# A fitted model's guesses for real and hypothetical materials (not simulated directly)

We ran ML-HSE06 on F on S's site in K2Au2SnS4 in P-1 (remark: further charges may be stable) and found that its transition level above valence band (0/-1) is 1.63 eV.

When CoGa on GaN(0001) is calculated with ML-r²SCAN with HSE06 band edges (remark: this method failed a lab check), the electron barrier is 0.97 eV.